# Machine-learning estimates for materials that may not exist (not first-principles results)

According to ML-r2SCAN, BiAgZrS4 [Imma] (temp. 300 K) has a lattice thermal diffusivity (D_lat) of 0.9 mm²/s.
At the ML-r2SCAN level, CaGa4S7 [Pmn21] (temp. 300 K) shows a frequency at 50% cumulative lattice thermal conductivity of 36 cm^-1.